Estimated by a model fitted to DFT

Pm-3n V3Ge (110) grown on F-43m BeS (110); ML-estimated r2SCAN+rVV10 (remark: this method failed a lab check: work of separation); work of separation 2.49 J m-2
Pm-3m LuMg (111) grown on Fm-3m ThN (111); ML-estimated r2SCAN+rVV10; work of separation 2.11 J m-2
Fm-3m La (100) grown on Pbca HfO2 (010); ML-estimated r2SCAN+rVV10 (remark: this method failed a lab check: work of separation); work of separation 2.56 J m-2
P-6m2 LiPd (0001) grown on Pm-3m SrTl (111); ML-estimated r2SCAN+rVV10; work of separation 2.11 J m-2
Pt (001) coating on Mo2C (110); ML-estimated r2SCAN+rVV10 (remark: this method has passed no lab check, and failed one on pairs that react); work of separation 4.69 J m-2
Pm-3m TiTc (100) grown on P4/mbm V3B2 (110); ML-estimated r2SCAN+rVV10; work of separation 6.58 J m-2
P6_3/mmc Re (10-10) grown on Fm-3m HfO2 (111); ML-estimated r2SCAN+rVV10 (remark: this method failed a lab check: work of separation); work of separation 1.41 J m-2
P63/mmc BN(0001) on Fm-3m SnTe(100); ML-estimated r2SCAN+rVV10; work of separation 0.32 J m-2
P2_1/m ZrSe3 (001) grown on R-3m LiCoO2 (10-14); ML-estimated r2SCAN+rVV10; work of separation 0.63 J m-2
R-3m CuRhO2 (10-11) grown on F-43m TiCoSb (100); ML-estimated r2SCAN+rVV10; work of separation 2.7 J m-2
F-43m SiGe (110) grown on Fd-3m ZnAl2O4 (110); ML-estimated r2SCAN+rVV10; work of separation 1.64 J m-2
Pb(001) on GaN(11−20) (wurtzite structure); ML-estimated r2SCAN+rVV10 (remark: this method failed its lab check); work of separation 0.78 J m-2
Pnma Fe3C (010) grown on Pmc2_1 AlInN2 (110) [wurtzite (10-10)]; ML-estimated r2SCAN+rVV10 (remark: this method failed a lab check: work of separation); work of separation 2.51 J m-2
F-43m TiCoSb (110) grown on Pnma Sr3GeO (100); ML-estimated r2SCAN+rVV10; work of separation 1.33 J m-2
Fm-3m LaMg3 (111) grown on I-42d CuAlSe2 (101); ML-estimated r2SCAN+rVV10 (remark: this method failed a lab check: work of separation); work of separation 1.45 J m-2
R-3m KYS2(0001) on P4/nmm LaSF(001); ML-estimated r2SCAN+rVV10; work of separation 0.25 J m-2
Pmc2_1 AlInN2 (110) [wurtzite (10-10)] grown on P4/nmm NdSF (001); ML-estimated r2SCAN+rVV10; work of separation 0.99 J m-2
I4/m Nb4N5 (100) grown on P4_2/ncm AuBr (001); ML-estimated r2SCAN+rVV10 (remark: this method failed a lab check: work of separation); work of separation 1.22 J m-2
I4/mmm In (101) grown on Cmcm VB (001); ML-estimated r2SCAN+rVV10; work of separation 2.45 J m-2
R-3m LiPb (11-20) grown on P6_3/mmc Be (10-10); ML-estimated r2SCAN+rVV10; work of separation 1.63 J m-2
Cu (001) coating on NbSi2 (0001); ML-estimated r2SCAN+rVV10 (remark: this method has passed no lab check, and failed one on pairs that react); work of separation 3.57 J m-2
Pnma YCuS2 (100) grown on I4_1/amd LuVO4 (110); ML-estimated r2SCAN+rVV10; work of separation 0.69 J m-2
Pm-3m LaPb3 (111) grown on P6_3/mmc Co (0001); ML-estimated r2SCAN+rVV10; work of separation 2.5 J m-2
P-6m2 WC (10-10) grown on F-43m InP (111)B; ML-estimated r2SCAN+rVV10 (remark: this method failed a lab check: work of separation); work of separation 1.94 J m-2